compound  space group  system  functional  remark  result
Mn2SnGe (manganese tin germanide)  P-6m2, No. 187  -  ML-DFT-r2SCAN  -  ωp 4.94 eV
Y solute in Au at 500 K  -  -  ML-DFT-r2SCAN  -  grain boundary segregation free energy -0.46 eV
Ba4ZnCd3Te4P4  P4/nmm  (100) surface  ML-r2SCAN+rVV10  -  surface formation energy 0.66 J/m2
Sn2PtO6 (tin platinum oxide)  P-31m, No. 162  -  ML-r2SCAN+rVV10  -  estimated energy gap 1.52 eV
Al/Ta-doped SiO2 glass (11 cation % Al and 6 cation % Ta)  -  -  ML-DFT-r2SCAN  a learned potential made the glass  formation energy -2.93 eV/atom
AlAs0.5625P0.4375/In0.375Al0.625P on Ge(001)  -  -  ML-HSE06 with spin–orbit coupling  this method failed a lab check  valence band offset of the first layer with respect to the second layer 0.10 eV
amorphous As23Ga7Si8Se62  -  -  an ML model of a learned potential  -  ρ 4.02 g/cm³
intermetallic Nb2FePdSn2  I-42d, No. 122  -  ML-r2SCAN, quasi-harmonic to first order  -  mean linear thermal expansion coefficient at room temperature from r2SCAN 7.0 ×10⁻⁶ K⁻¹
AlGaAs2(001)/Y2Au interface  -  -  ML-DFT-r2SCAN  -  interfacial energy -1.20 J/m2
I4/mmm Y2BiO2(001)/P63/mmc Ti2AlN(0001) interface  -  -  ML-r2SCAN+rVV10  this method failed a lab check  interface separation energy 3.38 J/m2
Cr5Se8 (chromium selenide)  C2/m, No. 12  -  ML-DFT-r2SCAN  -  E_f -0.79 eV/atom
SrV6W13O53 (strontium vanadium tungsten oxide)  P1, No. 1  -  ML-DFT-r2SCAN  -  estimated energy gap 0.21 eV